# Machine-learning estimates for materials that may not exist

* S5Sc3Tl in #167, absolute temperature 300 K: ML-DFT-r2SCAN lattice thermal conductivity without isotope scattering 1.43 W/m·K
* Al4MgO7 in #31, absolute temperature 300 K: ML-DFT-r2SCAN lattice thermal conductivity without isotope scattering 11.3 W/m·K
* K2CdGeTe4 in I-42m: ML-DFT-r2SCAN isotropic average of the lattice thermal conductivity tensor at 300 K without isotopic disorder (phonon Boltzmann equation, r2SCAN meta-GGA) 0.94 W/m·K
* Ca2ZnMoO6 in I4/m: ML-DFT-r2SCAN isotropic average of the lattice thermal conductivity tensor at 300 K without isotopic disorder (phonon Boltzmann equation, r2SCAN meta-GGA) 2.46 W/m·K
* TlGeRhS3O in R3m: ML-r2SCAN+rVV10 isotropic average of the lattice thermal conductivity tensor at 300 K without isotopic disorder (phonon Boltzmann equation, r2SCAN meta-GGA) 3.6 W/m·K
* STe3Tl4Zn2 in #62, absolute temperature 300 K: ML-DFT-r2SCAN lattice thermal conductivity without isotope scattering 0.315 W/m·K
* titanite (CaO5SiTi) in #15: ML-DFT-r2SCAN isotropic average of the lattice thermal conductivity tensor at 300 K without isotopic disorder (phonon Boltzmann equation, r2SCAN meta-GGA) 3.3 W/m·K
* KMnPSe3 in #11: ML-DFT-r2SCAN isotropic average of the lattice thermal conductivity tensor at 300 K without isotopic disorder (phonon Boltzmann equation, r2SCAN meta-GGA) 0.80 W/m·K
* BaGe2Hg2S2Te6Zn3 in #99, absolute temperature 300 K: ML-r2SCAN+rVV10 lattice thermal conductivity without isotope scattering 0.54 W/m·K
* KMgCAs2 in P2/m, temperature: 300: ML-DFT-r2SCAN isotropic average of the lattice thermal conductivity tensor at 300 K without isotopic disorder (phonon Boltzmann equation, r2SCAN meta-GGA) 2.17 W/m·K
* Cs2Hg2Te3 in C2/c, temperature: 300: ML-r2SCAN+rVV10 isotropic average of the lattice thermal conductivity tensor at 300 K without isotopic disorder (phonon Boltzmann equation, r2SCAN meta-GGA) 0.256 W/m·K
* Be5Zn2Te6O in Cmc21: ML-DFT-r2SCAN isotropic average of the lattice thermal conductivity tensor at 300 K without isotopic disorder (phonon Boltzmann equation, r2SCAN meta-GGA) 11.5 W/m·K
* Ag4As10P2Ti in #47: ML-DFT-r2SCAN isotropic average of the lattice thermal conductivity tensor at 300 K without isotopic disorder (phonon Boltzmann equation, r2SCAN meta-GGA) 1.06 W/m·K
* SrPbAl4O8 in Imm2, at 300 K: ML-DFT-r2SCAN lattice thermal conductivity without isotope scattering 2.54 W/m·K
* CaRb4Si2Te10Y2 in #15, absolute temperature 300 K: ML-r2SCAN+rVV10 lattice thermal conductivity without isotope scattering 0.44 W/m·K
* MnS in #225, absolute temperature 300 K: ML-r2SCAN+U lattice thermal conductivity without isotope scattering 6.3 W/m·K
* IrLaO3 in #62, absolute temperature 300 K: ML-DFT-r2SCAN lattice thermal conductivity without isotope scattering 6.7 W/m·K
* CdNaRbSnTe4 in #43, temperature: 300: ML-r2SCAN+rVV10 isotropic average of the lattice thermal conductivity tensor at 300 K without isotopic disorder (phonon Boltzmann equation, r2SCAN meta-GGA) 0.35 W/m·K
* In2SiS3 in P-1, temperature: 300: ML-DFT-r2SCAN isotropic average of the lattice thermal conductivity tensor at 300 K without isotopic disorder (phonon Boltzmann equation, r2SCAN meta-GGA) 0.54 W/m·K
* Ba3Hg3O18P2Pt2Te in #19, absolute temperature 300 K: ML-DFT-r2SCAN lattice thermal conductivity without isotope scattering 0.94 W/m·K
* Ba3In2N4 in #52: ML-DFT-r2SCAN isotropic average of the lattice thermal conductivity tensor at 300 K without isotopic disorder (phonon Boltzmann equation, r2SCAN meta-GGA) 1.34 W/m·K
* Na3Pr2Bi3B6O18 in C2/c, at 300 K: ML-DFT-r2SCAN lattice thermal conductivity without isotope scattering 1.16 W/m·K
* AsGa4P3 in #215, absolute temperature 300 K: ML-DFT-r2SCAN lattice thermal conductivity without isotope scattering 57 W/m·K
* BMoS3 in #164, absolute temperature 300 K: ML-r2SCAN+rVV10 lattice thermal conductivity without isotope scattering 92 W/m·K